Neural-network predictions for possibly hypothetical materials (not first-principles results)

V12GaSi3 (021) surface in Pmmm, no. 47 / an ML model of the study of adsorption in HSE06+D4 (starting from r²SCAN's structures) / adsorption energy of H by HSE06+D4: -1.36 eV
MgIn4Ni4 in I41/acd, (112) surface / an ML model of the study of adsorption in HSE06 (starting from r²SCAN's structures) / adsorption energy of H by HSE06: -0.68 eV
Tb2MgGa2 (210) surface in P4/mbm, no. 127 / an ML model of the study of adsorption in HSE06 (starting from r²SCAN's structures) / adsorption energy of O by HSE06: -2.71 eV
η-Fe5Si3 (0001) surface / ML-r2SCAN meta-GGA / adsorption energy of H by r2SCAN: -0.59 eV
Ni2IrPdAl4 (0001) surface in R-3m, no. 166 / ML-RPBE / adsorption energy of N by RPBE: 0.30 eV
Mg7In (010) surface in Pnma, no. 62 / ML-RPBE / adsorption energy of N by RPBE: -0.57 eV
MnRh3 (111) surface in Pm-3m, no. 221 / ML-RPBE / adsorption energy of H2O by RPBE: -0.27 eV
Mg17PdZn11 (111) surface in Cm, no. 8 / ML-r2SCAN meta-GGA / adsorption energy of H by r2SCAN: -0.23 eV
Ce2Ta2C3 (100) surface in C2/m, no. 12 / ML-RPBE / adsorption energy of H by RPBE: -1.01 eV
In2SiS5 (100) surface in P-1, no. 2 / ML-RPBE / adsorption energy of H by RPBE: 0.77 eV
Ir4Si5 (010) surface in Cc, no. 9 / ML-RPBE / adsorption energy of N by RPBE: 0.19 eV
GaPd2CuCs2 in P-3m1, (10-11) surface / ML-RPBE / adsorption energy of N by RPBE: 1.03 eV
HfTiGe in I4/mmm, (001) surface / an ML model of the study of adsorption in HSE06+D4 (starting from r²SCAN's structures) / adsorption energy of OH by HSE06+D4: -1.87 eV
PtZn (01-12) surface in R-3m, no. 166 / ML-r2SCAN meta-GGA / adsorption energy of H by r2SCAN: -0.53 eV
Li3Zn4Cd2In3S12 (114) surface in I-4m2, no. 119 / ML-RPBE / adsorption energy of O by RPBE: 2.00 eV
MgBe2N2 (10-11) surface in P-3m1, no. 164 / ML-r2SCAN meta-GGA / adsorption energy of F by r2SCAN: 0.15 eV
Mg2Ti3Nb2N4 (0001) surface in R-3m, no. 166 / ML-RPBE / adsorption energy of H by RPBE: -0.34 eV
PdTe3 (10-11) surface in P63mc, no. 186 / ML-r2SCAN meta-GGA / adsorption energy of CO by r2SCAN: -0.31 eV
Cd3BeSe4 (102) surface in I-42m, no. 121 / ML-BEEF-vdW, on RPBE's structures / adsorption energy of O by BEEF-vdW: 1.28 eV
full-Heusler Ru2MnSn (110) surface / ML-RPBE / adsorption energy of H by RPBE: -0.63 eV
NbRh2 in Pnma, (001) surface / ML-RPBE / adsorption energy of N by RPBE: -0.68 eV
La2Cr2C3 (311) surface in C2/m, no. 12 / ML-RPBE / adsorption energy of Cl by RPBE: -2.64 eV
TmPd2Si (110) surface in Pnma, no. 62 / ML-r2SCAN meta-GGA / adsorption energy of O by r2SCAN: -1.91 eV
Y2Zr24O51 (021) surface in Pmm2, no. 25 / an ML model of the study of adsorption in HSE06 (starting from r²SCAN's structures) / adsorption energy of H2O by HSE06: -0.97 eV